Estimates, from a fitted model

# ML-estimated lattice constant a [ångströms]; ML-estimated volume per atom [Å³]; ML-estimated heat conductivity [W/(m K)]; ML-estimated enthalpy of formation from the elements [eV/atom]; ML-estimated highest phonon frequency ω_max [cm⁻¹]
YbSr₀.₁Mg₁.₉Bi₂ (No. 164): 4.693, 29.8, 2.45, -0.64, 233
ordered Zn₁.₇₅Cd₀.₂₅O₃ (No. 148): 7.42, 11.28, 3.97, -1.26, 721
Zn3Bi3O (Fd-3m): 7.90, 23.8, 2.73, -0.34, 331
Ce₂B₈Ni₂.₈Fe₄.₂ (No. 84): 5.685, 10.32, 10.6, -0.49, 763
Nb₀.₂₄Ta₀.₇₆Se₂ (No. 194): 3.426, 21.7, 4.25, -0.92, 290
Ta6Cu3Si4O23 (P-62m): 8.13, 12.16, 2.36, -2.75, 1136
LiDyPt (No. 189): 7.02, 19.27, 16.5, -0.85, 317
Al₀.₉Mg₀.₀₂₄Sc₀.₀₀₆Zn₀.₀₇ (No. 225): 9.52, 17.05, 58, -0.07, 342
Ga₅IrTm (No. 123): 4.242, 17.67, 28.5, -0.57, 261
Co₀.₆₉Fe₀.₃₁Sb₂O₄F₀.₄₉ (No. 135): 8.98, 15.03, 1.72, -1.52, 754
Eu₀.₅₆Er₀.₄₄VO₄ (No. 141): 7.31, 13.57, 4.91, -3.12, 920
Ni₃AgB₆ (No. 166): 4.459, 8.63, 34.2, -0.16, 885
Cd12B8Si17O58 (P-4): 9.00, 10.88, 3.14, -2.61, 1217
BiSnTe₃ (No. 148): 5.995, 33.7, 0.65, -0.22, 178
Sr₂Cu₃As₂O₂ (No. 139): 4.078, 16.43, 5.7, -1.30, 420
In₃NaRuBr₆ (No. 167): 12.18, 29.8, 0.465, -0.94, 252
GdZn₃P₃ (No. 194): 4.049, 19.64, 3.47, -0.75, 337
Sr₂Ir (No. 123): 5.790, 32.0, 17.2, -0.18, 155
Sc4Lu5Si10 (P4/mbm): 5.636, 18.77, 21.5, -0.83, 382
La₀.₈₇Y₀.₁₃H₃ (No. 225): 6.46, 11.09, 3.36, -0.61, 1570
Ta3I8 (R-3m): 7.93, 33.5, 1.10, -0.53, 221
Nb₃Fe (No. 223): 5.103, 16.23, 18.7, -0.06, 297
CeFe₀.₉₆Cd₀.₀₄AsO (No. 129): 3.957, 17.12, 3.55, -1.95, 443
Rb2NaFeCl6 (Fm-3m): 10.19, 26.2, 1.20, -1.81, 297